Machine-learning estimates, not calculations

baddeleyite-type hafnium(IV) oxide, complex of Sn at the Hf position and Lu at the Hf position by ML-predicted hybrid DFT (HSE06) (remark: shallow levels aren't counted) => E(0/-1) - E_VBM 0.58 eV
monoclinic zirconium(IV) oxide, complex of W at the Zr position and Sr at the Zr position by estimated hybrid DFT (HSE06) (remark: shallow levels aren't counted) => E(+2/0) - E_VBM 0.88 eV
bixbyite diindium trioxide, complex of Mo at the In position and K at the In position by ML-predicted hybrid DFT (HSE06) (remark: shallow levels aren't counted) => E(+1/0) - E_VBM 2.37 eV
gallium mononitride, complex of Fe at an interstitial site and Cl at an interstitial site by estimated hybrid DFT (HSE06) (remark: shallow levels aren't counted) => E(+1/0) - E_VBM 2.29 eV
cadmium(II) telluride, complex of In at the Cd position and I at the Te position by estimated hybrid DFT (HSE06) (remark: shallow levels aren't counted) => E(+2/0) - E_VBM 1.37 eV
diamond (carbon), complex of F at an interstitial site and Se at a substitutional site by surrogate hybrid DFT (HSE06) (remark: shallow levels aren't counted) => E(+1/0) - E_VBM 3.57 eV
zinc monoxide, complex of C at the O position and Ba at the Zn position by ML-hybrid DFT (HSE06) (remark: shallow levels aren't counted) => E(0/-1) - E_VBM 2.07 eV
ordered Hf0.5Zr0.5O2 (space group Pc, monoclinic), complex of Y at the Zr position and a Hf-on-O antisite, ordered alloy by ML-hybrid DFT (HSE06) (remark: shallow levels aren't counted) => E(+1/0) - E_VBM 3.88 eV
diamond-cubic Ge (space group Fd-3m), N on Ge's site next to interstitial F by estimated hybrid DFT (HSE06) (remark: shallow levels aren't counted) => E(0/-2) - E_VBM 0.75 eV
rutile germanium(IV) oxide, complex of Cl at an interstitial site and N at the O position by ML-hybrid DFT (HSE06) (remark: shallow levels aren't counted) => E(+2/+1) - E_VBM 0.7 eV
zirconium(IV) silicate (space group I41/amd, tetragonal), complex of Y at the Si position and Sn at the Si position by ML-hybrid DFT (HSE06) (remark: shallow levels aren't counted) => E(+2/+1) - E_VBM 0.14 eV
tetragonal strontium titanium trioxide (space group I4/mcm, tetragonal), complex of Ga at the Ti position and Fe at the Ti position by ML-predicted hybrid DFT (HSE06) (remark: shallow levels aren't counted) => E(+1/0) - E_VBM 0.53 eV
cassiterite (tin(IV) oxide), complex of H at an interstitial site and Ca at the Sn position by surrogate hybrid DFT (HSE06) (remark: shallow levels aren't counted) => E(0/-1) - E_VBM 0.88 eV
2H-tungsten(IV) selenide, complex of vanadium at an interstitial site and Si at the Se position by ML-estimated hybrid DFT (HSE06) (remark: shallow levels aren't counted) => E(0/-1) - E_VBM 1.42 eV
MgO (space group Fm-3m), La on Mg's site next to interstitial Mg by surrogate hybrid DFT (HSE06) (remark: shallow levels aren't counted) => E(+3/+2) - E_VBM 5.04 eV
4H-carborundum, complex of Mg at the Si position and F at the C position by estimated hybrid DFT (HSE06) (remark: shallow levels aren't counted) => E(+1/0) - E_VBM 1.83 eV
aluminium nitride, complex of Zn at the Al position and Si at the Al position by ML-estimated hybrid DFT (HSE06) (remark: shallow levels aren't counted) => E(+1/0) - E_VBM 0.41 eV
α-quartz silicon(IV) oxide (space group P3221, trigonal), complex of Ca at the Si position and Be at the Si position by estimated hybrid DFT (HSE06) (remark: shallow levels aren't counted) => E(+1/0) - E_VBM 1.12 eV
beta-gallium sesquioxide (space group C2/m, monoclinic), complex of N at an interstitial site and P at the Ga position by ML-predicted hybrid DFT (HSE06) (remark: shallow levels aren't counted) => E(+3/+1) - E_VBM 1.55 eV
HfSiO4 (space group I41/amd), Ge on Hf's site next to Y on Hf's site by estimated hybrid DFT (HSE06) (remark: shallow levels aren't counted) => E(0/-1) - E_VBM 0.7 eV
zinc-blende InP (space group F-43m), Mg on In's site next to interstitial Co by ML-estimated hybrid DFT (HSE06) (remark: shallow levels aren't counted) => E(+1/0) - E_VBM 0.62 eV
aluminium arsenide, complex of Ni at the Al position and Mo at the Al position by ML-hybrid DFT (HSE06) (remark: shallow levels aren't counted) => E(+1/0) - E_VBM 0.58 eV
calcium difluoride (space group Fm-3m, cubic), complex of Ni at an interstitial site and a Ca monovacancy by estimated hybrid DFT (HSE06) (remark: shallow levels aren't counted) => E(+2/+1) - E_VBM 1.22 eV
h-boron nitride (space group P63/mmc, hexagonal), complex of Zn at the B position and Si at the N position by ML-estimated hybrid DFT (HSE06) (remark: shallow levels aren't counted) => E(0/-1) - E_VBM 3.73 eV
θ-aluminum(III) oxide (space group C2/m, monoclinic), complex of F at an interstitial site and Sb at the Al position by ML-estimated hybrid DFT (HSE06) (remark: shallow levels aren't counted) => E(+2/+1) - E_VBM 0.07 eV
rhombohedral lanthanum aluminium oxide, complex of a La monovacancy and Ga at the La position by ML-estimated hybrid DFT (HSE06) (remark: shallow levels aren't counted) => E(+1/0) - E_VBM 0.39 eV
β-trisilicon tetranitride (space group P63/m, hexagonal), complex of Zr at the Si position and Ag at the Si position by surrogate hybrid DFT (HSE06) (remark: shallow levels aren't counted) => E(-2/-3) - E_VBM 2.93 eV
2H-MoS2 (space group P63/mmc), P on S's site next to interstitial Mn by surrogate hybrid DFT (HSE06) (remark: shallow levels aren't counted) => E(+1/0) - E_VBM 1.19 eV
disilicon dinitride oxide (space group Cmc21, orthorhombic), complex of S at the O position and an O-on-N antisite by estimated hybrid DFT (HSE06) (remark: shallow levels aren't counted) => E(+1/-1) - E_VBM 4.31 eV
rutile titanium(IV) oxide (space group P42/mnm, tetragonal), complex of In at the Ti position and As at the O position by ML-hybrid DFT (HSE06) (remark: shallow levels aren't counted) => E(+4/+2) - E_VBM 1.86 eV